According to ML-HSE06 hybrid DFT, K3NaMg2Si2O8 (space group Pc) has an electronic permittivity of 2.40.
According to ML-r2SCAN+rVV10, a-SiHfAlOxNy (Si:Hf:Al = 45:30:25, O:N = 77:23) (remark: a learned potential made the glass) has a density of 4.99 g/cm³.
According to ML-r2SCAN+rVV10, bilayer YAgP2S6 (remark: this method failed a lab check) has a work of separation of 0.235 J/m².
At the ML-r2SCAN+rVV10 level, Pt3Sn(111) in contact with β-YF3-type YF3(001) (remark: this method failed a lab check) shows a work of separation of 0.65 J/m².